Machine-learning estimates, not calculations

surrogate hybrid DFT (HSE06) run on 4H-SiC (P63mc), B on Si's site next to Sr on Si's site finished: binding energy (positive if they attract) (Fermi level at the valence band's top) = 1.51 eV